Every entry in this file is a machine-learned estimate of what the listed functional would return, not a calculated or measured result. Some random noise has been added.

The work of separation after relaxation obtained with surrogate r2SCAN+rVV10 for Ag(111)/Ta-terminated tungsten carbide-type TaN(10-11) with 1.8 atoms/nm² of F between film and substrate (remark: this method has passed no lab check, and failed one on pairs that react) is 2.3 J m-2.
Property: pair binding energy (neutral pair from neutral constituents, positive if bound); system: the Nb_i-Ru_i associate in diamond cubic Si (Fd-3m); surrogate hybrid DFT (HSE06) value: about 0.8 eV.
For a system consisting of the complex formed by an indium vacancy defect and a platinum interstitial in indium(III) phosphide, the surrogate hybrid DFT (HSE06) association energy for neutral pair from neutral constituents (isolated defects minus complex) is about 3.91 eV.
Based on surrogate hybrid DFT (HSE06), the E<sub>bind</sub> (isolated defects minus complex) for neutral pair from neutral constituents for the F–N complex (F<sub>Si</sub>–N<sub>Si</sub>) in zinc-blende Si<sub>0.5</sub>Ge<sub>0.5</sub> (ordered alloy) is estimated at 1.28 eV.
In this work, the relaxed interfacial work of separation for Cd(0001) on HfC(001) with 2.8 N atoms per square nanometre where the two meet (remark: not checked against measurements) at the surrogate DFT (r2SCAN) level is 0.7 J m-2.
[surrogate DFT (r2SCAN)] The interface segregation energy (lowest-energy interface site minus semiconductor bulk site) for an interstitial F atom at the ZrB12/Si(110) interface (remark: an idealized interface) is -1.0 eV.
Applied to Sc on Ga's site next to interstitial B in wurtzite GaN (P63mc), surrogate hybrid DFT (HSE06) gives the binding energy (positive if they attract) (between neutral defects) as 0.6 eV.
With the surrogate hybrid DFT (HSE06) functional, the complex binding energy (isolated defects minus complex) for neutral defects for Fe on Ge's site next to P on Ge's site in zinc-blende SiGe (F-43m, an ordered alloy) works out to 1.60 eV.
For a defect pair of a sulfur substitutional on silicon and a selenium substitutional on germanium in zinc-blende SiGe (compositionally ordered alloy), the Eb for neutral defects (> 0 is attractive) expected from surrogate hybrid DFT (HSE06) is 2.0 eV.
Modelling a carbon–silicon defect pair (C_P–Si_In) in zincblende InP with surrogate hybrid DFT (HSE06), one finds that the pair binding energy (neutral pair from neutral constituents, positive means attraction) is 1.5 eV.
With the surrogate hybrid DFT (HSE06) functional, the binding energy for neutral defects (> 0 is attractive) for a cadmium atom occupying a germanium lattice site paired with a missing germanium atom in zinc-blende Si0.5Ge0.5 (long-range-ordered alloy) works out to 2.1 eV.
Entry for the F–Fe complex ($\mathrm{F_{Te}}$–$\mathrm{Fe_{Cd}}$) in cubic CdTe: surrogate hybrid DFT (HSE06) pair binding energy (neutral defects, isolated defects minus complex) = 0.2 eV.
